Estimates for ideal, clean interfaces

| Crystal | Method | Remark | Work of separation [J/m²] |
|---|---|---|---|
| MoB2(10-14) on top of Y2BiO2(101) | ML-r2SCAN+rVV10 | - | 1.4 |
| I4/m Zr5Te4(100) on Fd-3m La2Zr2O7(110) | ML-r2SCAN+rVV10 | this method failed a lab check: work of separation | 1.1 |
| Pt2Si(100) on top of AlB2(0001) | ML-r2SCAN+rVV10 | - | 3.5 |
| MoP(10-11) on top of AuBr(001) | ML-r2SCAN+rVV10 | this method failed a lab check: work of separation | 1 |
| Fe(110) on top of CuS2(100) | ML-r2SCAN+rVV10 | - | 2.8 |
| PdCoO2(01-12) on top of CaAl4O7(100) | ML-r2SCAN+rVV10 | this method failed a lab check: work of separation | 0.8 |
| TbAsO4(100) on top of SnO2(110) | ML-r2SCAN+rVV10 | - | 1.2 |
| FeAl3Si2(100) on top of rock-salt NbN(100) | ML-r2SCAN+rVV10 | - | 1.8 |
| LaMg(110) on top of Fe(100) | ML-r2SCAN+rVV10 | - | 2.7 |
| MoB2(10-14) on top of Mo2GaC(0001) | ML-r2SCAN+rVV10 | - | 4.9 |
| ZrPtGe(001) on top of Ag2BaS2(10-11) | ML-r2SCAN+rVV10 | this method failed a lab check: work of separation | 1.3 |
| Na2PtO2(001) on top of BaSiN2(010) | ML-r2SCAN+rVV10 | - | 1 |
| Ba2NF(10-14) on top of NaInS2(10-14) | ML-r2SCAN+rVV10 | - | 1 |
| P-3m1 PdTe2(0001) on P21/c Co2Al9(101) | ML-r2SCAN+rVV10 | - | 1.7 |
| I41/amd Zr9S2(001) on Fm-3m Ir(111) | ML-r2SCAN+rVV10 | - | 5.1 |
| Fm-3m Pt(111) on I-42d CuGaTe2(110) | ML-r2SCAN+rVV10 | this method failed a lab check: work of separation | 2 |
| Fm-3m Al(110) on I4/m Nb5Te4(110) | ML-r2SCAN+rVV10 | - | 0.8 |
| Cu3AsS4(010) on top of cubic ZrO2(111) | ML-r2SCAN+rVV10 | - | 0.7 |
| Pd4Se(001) on top of Sr2Sn(100) | ML-r2SCAN+rVV10 | this method failed a lab check: work of separation | 2.8 |
| NiSi2(110) on top of Cu3VSe4(100) | ML-r2SCAN+rVV10 | this method failed a lab check: work of separation | 0.9 |
| NiSi(001) on top of Mo2N(101) | ML-r2SCAN+rVV10 | - | 4.5 |
| Sr3P4(010) on top of BaMg2P2(0001) | ML-r2SCAN+rVV10 | - | 0.7 |
| Ta2N(10-10) on top of NdAlO3(10-14) | ML-r2SCAN+rVV10 | this method failed a lab check: work of separation | 2.3 |
| HfB2(10-11) on top of SrTiO3(110) | ML-r2SCAN+rVV10 | this method failed a lab check: work of separation | 1.8 |
| P-3m1 AgScSe2(10-10) on Pnma YCuS2(001) | ML-r2SCAN+rVV10 | - | 0.9 |
| Pnma SrSnO3(001) on P213 ZrOS(110) | ML-r2SCAN+rVV10 | - | 1.8 |
| Hf3Al3C5(0001) on top of Cu2CdGeTe4(110) | ML-r2SCAN+rVV10 | this method failed a lab check: work of separation | 1.6 |
| KNdTe2(0001) on top of BiOI(001) | ML-r2SCAN+rVV10 | - | 0.3 |
| Pm-3m YPt3(100) on I4/mmm Pt2Si(101) | ML-r2SCAN+rVV10 | - | 3.2 |
| Ce(111)–TiAl-terminated Ti3AlN(111) interface | ML-r2SCAN+rVV10 | this method has passed no lab check, and failed one on pairs that react | 2.9 |
| ZrMo2O8(001) on top of LuVO4(100) | ML-r2SCAN+rVV10 | - | 0.6 |
| KBr(100) on top of GeSe(100) | ML-r2SCAN+rVV10 | - | 0.3 |